{"formula": "Ag4Fe16Hf15Y5", "sg": "P4/mmm", "xc": "ML-r2SCAN", "density of states at the Fermi level with spin-orbit coupling [per eV per atom]": 0.518}
{"formula": "SbPH21C9Br4O4", "sg": "P21/c", "xc": "ML-r2SCAN shifted to the HSE06 gap + spin-orbit coupling", "E_onset (direct absorption, α = 1/μm) [eV]": 2.78}
{"formula": "strontium pyrotantalate", "sg": "Cmc21", "xc": "ML-r2SCAN", "αh": 6.9}
{"formula": "Pb2UO2(VO4)2", "sg": "P-1", "case": "neutral O vacancy, O-rich", "xc": "ML-r2SCAN", "unrelaxed defect formation energy [eV]": 4.53}
{"formula": "orthorhombic TiLa2O5", "xc": "ML-r2SCAN shifted to the HSE06 gap", "n(0)": 1.99}
{"formula": "Tc2CsFr3Cl10F2", "sg": "P21", "xc": "ML-r2SCAN+rVV10 shifted to the HSE06 gap", "c-axis refractive index at 589 nm": 1.82}
{"formula": "InRu5Ag4", "sg": "P4/mmm", "xc": "ML-r2SCAN", "αs (opaque sample) [%]": 30.9}
{"formula": "amorphous In59Ti36Pb5 oxide", "xc": "ML-r2SCAN with HSE06's shift", "remark": "a learned potential made the glass; this method failed a lab check", "refractive index at 633 nm": 2.203}